Output of a DFT surrogate for materials that may not exist:

BaCoAsO₆ (space group P1, no. 1) / ML-r²SCAN+U / electron effective mass: 11.2 m_e